Task: estimate the ML-HSE06 result for Si_B in rhombohedral Sr7Hf(BO3)6 in R-3 (remark: further charges may be stable).
Answer: charge-state transition level (+/0) referenced to the VBM 4.24 eV

Task: estimate the ML-r2SCAN with HSE06 band edges result for V_F in monoclinic RaAlF5 in P21/c (remark: further charges may be stable).
Answer: charge-state transition level (+/0) referenced to the VBM 7.53 eV

Q: What does ML-HSE06 give for C on Cd's site in Cd9Ag5Ir2C12O44 in I-4 (remark: further charges may be stable)?
A: The charge-state transition level (+/0) referenced to the VBM is 1.15 eV.

Q: What does ML-DD-RSH-CAM give for As on Lu's site in LuAlAs2 in I-42d (remark: further charges may be stable)?
A: The charge-state transition level (+/0) referenced to the VBM is 0.55 eV.